A fitted model's guesses for materials that may not exist:

Sc2Zn5In (Amm2) by ML-r²SCAN -> shear modulus 43.2 GPa